Surrogate-model predictions

{"compound": "PaAs2(001) (P4/nmm)/NaYS2(0001) (R-3m) stack", "method": "ML-estimated r2SCAN+rVV10", "remark": "this method failed a lab check: work of separation", "ideal work of separation (W_sep) [J/m^2]": 0.29}
{"compound": "ScTe(10-11) (P6_3/mmc)/NbRu(110) (P4/mmm) stack", "method": "ML-estimated r2SCAN+rVV10", "ideal work of separation (W_sep) [J/m^2]": 2.92}
{"compound": "ZnGeP2(101) (I-42d)/GaP(110) (F-43m) stack", "method": "ML-estimated r2SCAN+rVV10", "ideal work of separation (W_sep) [J/m^2]": 0.94}
{"compound": "PtSn(10-10) (P6_3/mmc)/ScAl3(100) (Pm-3m) stack", "method": "ML-estimated r2SCAN+rVV10", "ideal work of separation (W_sep) [J/m^2]": 1.82}
{"compound": "F-43m SiC(110) on P21/c NdPO4(010)", "method": "ML-estimated r2SCAN+rVV10", "ideal work of separation (W_sep) [J/m^2]": 1.14}
{"compound": "Cu6Sn5(100) (C2/c)/TiAl(101) (P4/mmm) stack", "method": "ML-estimated r2SCAN+rVV10", "ideal work of separation (W_sep) [J/m^2]": 2.47}
{"compound": "Co2FeAl(111) (Fm-3m)/MoTe2(0001) (P6_3/mmc) stack", "method": "ML-estimated r2SCAN+rVV10", "remark": "this method failed a lab check: work of separation", "ideal work of separation (W_sep) [J/m^2]": 1.41}
{"compound": "Ag(110) (Fm-3m)/Ca2Al2O5(010) (Ima2) stack", "method": "ML-estimated r2SCAN+rVV10", "remark": "this method failed a lab check: work of separation", "ideal work of separation (W_sep) [J/m^2]": 1.02}
{"compound": "RbCl(100) (Fm-3m)/KErTe2(10-14) (R-3m) stack", "method": "ML-estimated r2SCAN+rVV10", "ideal work of separation (W_sep) [J/m^2]": 0.47}
{"compound": "Mo2N(001) (I4_1/amd)/TaB2(10-12) (P6/mmm) stack", "method": "ML-estimated r2SCAN+rVV10", "ideal work of separation (W_sep) [J/m^2]": 4.73}
{"compound": "InAs(100) (F-43m)/GaN(100) (F-43m) stack", "method": "ML-estimated r2SCAN+rVV10", "ideal work of separation (W_sep) [J/m^2]": 2.79}
{"compound": "BaO(001)–Cu3Au(111) interface", "method": "ML-estimated r2SCAN+rVV10", "remark": "this method failed a lab check: a work of adhesion's change between two substrates", "separation work [J/m^2]": 0.84}
{"compound": "Ti(10-11) (P6_3/mmc)/YScO3(110) (Pnma) stack", "method": "ML-estimated r2SCAN+rVV10", "remark": "this method failed a lab check: work of separation", "ideal work of separation (W_sep) [J/m^2]": 2.41}
{"compound": "Fddd TiSi2(111) on Fm-3m Au(111)", "method": "ML-estimated r2SCAN+rVV10", "ideal work of separation (W_sep) [J/m^2]": 2.14}
{"compound": "YPt2(111) (Fd-3m)/MgI2(0001) (P-3m1) stack", "method": "ML-estimated r2SCAN+rVV10", "remark": "this method failed a lab check: work of separation", "ideal work of separation (W_sep) [J/m^2]": 0.55}
{"compound": "W(100) (Im-3m)/GaS(0001) (P6_3/mmc) stack", "method": "ML-estimated r2SCAN+rVV10", "remark": "this method failed a lab check: work of separation", "ideal work of separation (W_sep) [J/m^2]": 1.6}
{"compound": "Pa(110) (I4/mmm)/PtIn2(111) (Fm-3m) stack", "method": "ML-estimated r2SCAN+rVV10", "ideal work of separation (W_sep) [J/m^2]": 2.62}
{"compound": "Zr5Te4(110) (I4/m)/ScGe2(010) (Cmcm) stack", "method": "ML-estimated r2SCAN+rVV10", "ideal work of separation (W_sep) [J/m^2]": 1.51}
{"compound": "Nb3Si2(110) (P4/mbm)/TiH2(101) (I4/mmm) stack", "method": "ML-estimated r2SCAN+rVV10", "ideal work of separation (W_sep) [J/m^2]": 2.79}
{"compound": "Pmmn RuB2(110) on Pm-3m YPt3(100)", "method": "ML-estimated r2SCAN+rVV10", "ideal work of separation (W_sep) [J/m^2]": 4.07}
{"compound": "WTe2(001) (Pmn2_1)/Rb2PbCl6(111) (Fm-3m) stack", "method": "ML-estimated r2SCAN+rVV10", "remark": "this method failed a lab check: work of separation", "ideal work of separation (W_sep) [J/m^2]": 0.26}
{"compound": "GaN(10-10) (P6_3mc)/BaHI(001) (P4/nmm) stack", "method": "ML-estimated r2SCAN+rVV10", "ideal work of separation (W_sep) [J/m^2]": 0.29}
{"compound": "Ta3AlC2(0001) (P6_3/mmc)/YGe3(010) (Cmcm) stack", "method": "ML-estimated r2SCAN+rVV10", "ideal work of separation (W_sep) [J/m^2]": 4.48}
{"compound": "Fddd TiGe2(001) on P41212 SiO2(101)", "method": "ML-estimated r2SCAN+rVV10", "remark": "this method failed a lab check: work of separation", "ideal work of separation (W_sep) [J/m^2]": 2.2}